Surrogate-model predictions

With ML-r²SCAN+rVV10, we obtain for the cubic V3Sb (110)/columbite MgNb2O6 (010) interface (remark: this method failed a lab check: work of separation) a separation work of 2.95 J/m^2.
Calculations on the fcc Co (100)/cubic LaNi2 (111) interface with ML-r²SCAN+rVV10 yield a separation work of 2.91 J/m^2.